Learned estimates of DFT results for real and hypothetical materials (not simulated directly):

## Ir(111) on Zr-ended ZrB2(0001) (aluminium diboride structure)
ML-r²SCAN+rVV10 results
remark: this method failed a lab check
work of separation: 6.09 J/m2

## Al3Sc(111) deposited on CaCO3(10−14)
ML-r²SCAN+rVV10 results
remark: this method failed a lab check
work of separation: 0.60 J/m2

## Ag(111) deposited on Mo2B(101)
ML-r²SCAN+rVV10 results
remark: this method failed a lab check
work of separation: 2.74 J/m2

## Ni(001) deposited on graphite-type C(0001)
ML-r²SCAN+rVV10 results
remark: this method failed a lab check
work of separation: 0.72 J/m2

## Pb(001) deposited on MoN(0001)
ML-r²SCAN+rVV10 results
remark: this method failed a lab check
work of separation: 1.34 J/m2

## Ni(001) on Ta2C(01−12) (anti-CdI2 structure)
ML-r²SCAN+rVV10 results
remark: this method failed a lab check
work of separation: 4.39 J/m2

## CuZn(110) on KMgF3(110) (cubic perovskite structure)
ML-r²SCAN+rVV10 results
remark: this method failed a lab check
work of separation: 0.48 J/m2

## Sc(0001) on Y2SiO5(−111) (X2 oxyorthosilicate structure)
ML-r²SCAN+rVV10 results
remark: this method failed a lab check
work of separation: 1.77 J/m2

## Ir(001) deposited on Ta2C(01−11)
ML-r²SCAN+rVV10 results
remark: this method failed a lab check
work of separation: 5.43 J/m2

## Na(110) on Si-ended Ti3SiC2(0001) (312 MAX structure)
ML-r²SCAN+rVV10 results
remark: this method failed a lab check
work of separation: 1.48 J/m2

## Co(0001) deposited on AlF3(10−10)
ML-r²SCAN+rVV10 results
remark: this method failed a lab check
work of separation: 0.26 J/m2

## Ba(110) on V2C(111) (ζ-Fe2N structure)
ML-r²SCAN+rVV10 results
remark: this method failed a lab check
work of separation: 1.85 J/m2

## Ga(010) deposited on Ta3N5(011)
ML-r²SCAN+rVV10 results
remark: this method failed a lab check
work of separation: 1.23 J/m2

## Sn(100) on WSi2(110) (molybdenum disilicide structure)
ML-r²SCAN+rVV10 results
remark: this method failed a lab check
work of separation: 1.83 J/m2

## Mo(110) deposited on BaO-terminated BaZrO3(001)
ML-r²SCAN+rVV10 results
remark: this method failed a lab check
work of separation: 0.93 J/m2

## Rh(001) deposited on WC-terminated W2C(110)
ML-r²SCAN+rVV10 results
remark: this method failed a lab check
work of separation: 5.12 J/m2